Output of a DFT surrogate for known or invented materials (not first-principles results)

[ML-r2SCAN] Hf2Mg2ZrZnGe3 (C2), (201) surface: electron work function = 3.89 eV
[ML-r2SCAN] In-V compound In7V (I4/mmm), (116)-oriented surface: electron work function = 4.01 eV
[ML-r2SCAN] Mo4ZrC4 (I4/m), (310) surface: electron work function = 4.00 eV
[ML-r2SCAN] ScAg2S (scandium silver sulfide) (Cmcm), (110)-oriented surface: electron work function = 3.88 eV
[ML-r2SCAN+rVV10] Li-Mg-Bi compound Li3Mg2Bi4 (C2/m), (10-1)-oriented surface: electron work function = 4.04 eV
[ML-r2SCAN] Gd-Ir-V compound GdIr3V2 (P6/mmm), (21-31)-oriented surface: electron work function = 4.11 eV
[ML-r2SCAN] Ta5B15Te3Pd2 (P2/m), (011)-oriented surface: electron work function = 4.72 eV
[ML-r2SCAN] Ta-Nb-In compound TaNb2In (P4/mmm), (112)-oriented surface: electron work function = 4.13 eV
[ML-r2SCAN] Ta6Ag2Pd12Ru3 (P422), (110) surface: electron work function = 4.46 eV
[ML-r2SCAN] Ag-Zn-Al compound Ag2ZnAl (Pmm2), (102)-oriented surface: electron work function = 4.39 eV
[ML-r2SCAN+rVV10] Sr-Zr-Bi compound SrZrBi (I4/mmm), (001)-oriented surface: electron work function = 2.10 eV
[ML-r2SCAN] GaGeO2 (R3m), (11-20)-oriented surface: electron work function = 4.48 eV